# Neural-network predictions for known or invented materials

| Compound | Symmetry | Method | Remark | Result |
|---|---|---|---|---|
| ScZrMo2C3 | Cm | ML-r2SCAN meta-GGA | - | bulk modulus 202 GPa |
| Li8Y2Ga2TeAs6 | R3m | ML-r2SCAN meta-GGA | without LO-TO splitting | top optical phonon 400 cm-1 |